Learned estimates of DFT results for materials that may not exist.

When the neutral S vacancy in Ga2Cu2GeTeS5 in No. 5 (S-rich) is calculated with ML-r²SCAN+rVV10, the defect formation energy is 2.1 eV.

When LaTi12 intermetallic in No. 139 is calculated with ML-r2SCAN meta-GGA, the modulus of rigidity (G) is 36 GPa.

When Be3B2P4 in No. 174 is calculated with ML-r2SCAN meta-GGA, the ΔEf is -0.2 eV atom⁻¹.

When Sb6ThSe8 in Cmmm is calculated with ML-r2SCAN meta-GGA, the estimated VBM–CBM gap is 0.0 eV.

When Mg2Ir2As (magnesium iridium arsenide) in No. 127 is calculated with ML-r2SCAN meta-GGA, the ωp is 4.6 eV.

When the CaF2-type NiSi2(110)/CaF2-type NiSi2(111) interface is calculated with ML-r²SCAN+rVV10 (remark: this method failed a lab check), the interface separation energy is 2.1 J/m^2.

We ran ML-r²SCAN+rVV10 with HSE06 band edges on trigonal Mg4Ta2O9(0001) deposited on t-HfO2(101) and found that its barrier height for holes going from Mg4Ta2O9 to HfO2 is 0.9 eV.

We ran ML-r²SCAN+rVV10 on the rhombohedral KErTe2(10-14)/B1 LiF(100) interface (remark: this method failed a lab check) and found that its interface separation energy is 0.3 J/m^2.